Surrogate-model predictions

Compound; Symmetry; System; Theory; Remark; Result
c-BN; -; defect pair of a Mg substitutional on B and a Ta substitutional on B; ML-predicted HSE06; shallow levels aren't counted; E_CBM - E(0/−1) 1.05 eV
monoclinic HfO2; -; defect pair of an Al substitutional on Hf and a B substitutional on Hf; ML-HSE06; shallow levels aren't counted; E_CBM - E(−2/−3) 0.16 eV
4H-SiC; -; defect pair of a Se substitutional on Si and Na in an interstitial position; ML-HSE06; shallow levels aren't counted; E_CBM - E(+2/+1) 1.7 eV
diamond cubic Si; Fd-3m; Pt on Si's site next to interstitial Fe; ML-estimated HSE06; shallow levels aren't counted; E_CBM - E(+1/0) 0.68 eV
ordered Hf0.5Zr0.5O2; Pc; defect pair of a Be substitutional on Hf and a Sr substitutional on Hf, chemically ordered alloy; ML-predicted HSE06; shallow levels aren't counted; E_CBM - E(−2/−4) 3.47 eV
zincblende InP; -; defect pair of a Mg substitutional on In and a W substitutional on In; ML-estimated HSE06; shallow levels aren't counted; E_CBM - E(+2/+1) 0.74 eV
wurtzite ZnO; P63mc; defect pair of a Sc substitutional on Zn and Mn in an interstitial position; ML-estimated HSE06; shallow levels aren't counted; E_CBM - E(+1/0) 0.03 eV
fluorite CaF2; -; defect pair of antisite Ca on the F sublattice and a Lu substitutional on Ca; surrogate HSE06; shallow levels aren't counted; E_CBM - E(+2/0) 3.67 eV
w-AlN; -; defect pair of a Mn substitutional on Al and a Sn substitutional on Al; ML-predicted HSE06; shallow levels aren't counted; E_CBM - E(+2/+1) 4.8 eV
hexagonal La2O3; P-3m1; defect pair of a Cl substitutional on O and F in an interstitial position; ML-predicted HSE06; shallow levels aren't counted; E_CBM - E(0/−1) 0.26 eV
alpha-Al2O3; R-3c; defect pair of a Cd substitutional on Al and a Sn substitutional on Al; ML-HSE06; shallow levels aren't counted; E_CBM - E(+1/0) 7.55 eV
β-Ga2O3; -; defect pair of an I substitutional on O and Co in an interstitial position; surrogate HSE06; shallow levels aren't counted; E_CBM - E(+3/+2) 2.09 eV
alpha-quartz SiO2; -; defect pair of a Li substitutional on Si and the O vacancy; ML-estimated HSE06; shallow levels aren't counted; E_CBM - E(+2/+1) 7.65 eV
monoclinic ZrO2; P21/c; defect pair of a Ge substitutional on Zr and a P substitutional on Zr; estimated HSE06; shallow levels aren't counted; E_CBM - E(+2/+1) 4.6 eV
bixbyite In2O3; Ia-3; Mg on In's site next to interstitial O; ML-HSE06; shallow levels aren't counted; E_CBM - E(+1/0) 1.39 eV
β-Si3N4; P63/m; Ag on Si's site next to Hf on Si's site; surrogate HSE06; shallow levels aren't counted; E_CBM - E(−1/−2) 3.56 eV